ordered ZnGe0.5Si0.5P2 [I-4, #82], B atom occupying a P lattice site (B_{P}) | ML-HSE06 hybrid DFT (remark: further charges may be stable) | (0/−1) level relative to the valence band maximum 0.4 eV
Cu2HgSiSe3S [Cm, #8], N atom occupying a S lattice site (N_{S}) | ML-DD-RSH-CAM (remark: further charges may be stable) | (0/−1) level relative to the valence band maximum 0.7 eV